Values estimated by a neural network for real and hypothetical materials (not calculations).

ML-r2SCAN meta-GGA gives hexagonal Mg3Pt2AuGa3 (P-62m) an Im ε_inter at ħω = 1.25 eV of 40.9.
ML-r2SCAN meta-GGA gives trigonal F2PtZn6 (P-3m1) an Im ε_inter at ħω = 1.25 eV of 21.0.
ML-r2SCAN meta-GGA gives tetragonal Sr2Zn3Ga4Si (P-4m2) an Im ε_inter at ħω = 1.25 eV of 18.3.
ML-r2SCAN meta-GGA predicts that tetragonal LaHfTaIr2 (I-4m2) has an Im ε_inter at ħω = 1.25 eV of 21.6.
ML-r2SCAN meta-GGA gives hexagonal Sr2LaSi6 (P6/mmm) an Im ε_inter at ħω = 1.25 eV of 25.9.
ML-r2SCAN meta-GGA predicts that tetragonal Ba9La3ScIn12 (P4/mmm) has an Im ε_inter at ħω = 1.25 eV of 27.5.
ML-r2SCAN meta-GGA gives orthorhombic In2Ga3SiPt18 (Pmm2) an Im ε_inter at ħω = 1.25 eV of 36.2.
ML-r2SCAN meta-GGA gives orthorhombic Ca8InPd3Rh2Au4 (Immm) an Im ε_inter at ħω = 1.25 eV of 25.1.
ML-r2SCAN meta-GGA gives tetragonal ZrOsAl3 (I4mm) an Im ε_inter at ħω = 1.25 eV of 25.7.
ML-r2SCAN meta-GGA gives orthorhombic Fe2Pd3WAu2 (Pnma) an Im ε_inter at ħω = 1.25 eV of 40.3.
ML-r2SCAN meta-GGA gives orthorhombic VSn2 (Pnma) an Im ε_inter at ħω = 1.25 eV of 29.6.
ML-r2SCAN meta-GGA predicts that rhombohedral Cu3FeS8 (R-3) has an Im ε_inter at ħω = 1.25 eV of 5.44.